Neural-network predictions for materials that may not exist:

Within ML-r2SCAN with HSE06 band edges, ZrCr2 on diamond(111) (remark: this method failed a lab check) is found to have an electron barrier of 3.84 eV.

Within ML-r2SCAN with HSE06 band edges, AlGaN2(10-10) with a FeGe overlayer (remark: this method failed a lab check) is found to have an electron barrier of 1.65 eV.

Within ML-r2SCAN with HSE06 band edges, Si(110) with a VNi2Ga overlayer, with In segregation (remark: this method failed a lab check) is found to have an electron barrier of 0.45 eV.

PdPb2 on Si(111), with segregated Sc was studied in ML-r2SCAN with HSE06 band edges (remark: this method failed a lab check), where its electron barrier equals 0.47 eV.